ML estimates for real and hypothetical materials (not first-principles results)

Calculations on amorphous Sb44Ta33Ti23 oxynitride with 40% N with ML-r2SCAN meta-GGA (remark: a learned potential made the glass) yield an E_form of -1.7 eV/atom.
With ML-r²SCANh, we obtain for K2Na2Sm4Ta2O13 (C2/c) a static dielectric constant ε0 of 13.
Calculations on the rhombohedral WCoC2(11-20) surface (R-3m, #166) with ML-RPBE yield an energy of hydrogen adsorption with the revised Perdew–Burke–Ernzerhof (RPBE) functional of -0.7 eV.
Calculations on a-Fe0.69W0.11B0.15C0.05 with ML-r2SCAN meta-GGA (remark: a learned potential made the glass) yield a ρ of 9.2 g/cm^3.
Calculations on the (213) surface of Mn2NiIn (I4/mmm) with ML-r2SCAN meta-GGA yield an E_vac − EF of 4.1 eV.
Calculations on the cubic Au2CuMg(331) surface (Fm-3m, #225) with ML-r2SCAN meta-GGA yield an E_vac − EF of 4.4 eV.
With ML-r2SCAN meta-GGA, we obtain for Sr6Zn10Bi4Ir5Pd8 (P4/nmm) an ωp of 3.0 eV.
With ML-r2SCAN meta-GGA, we obtain for tetragonal Pt9Ni3In2Al2 (P4/mmm, #123) an estimated VBM–CBM gap of 0.0 eV.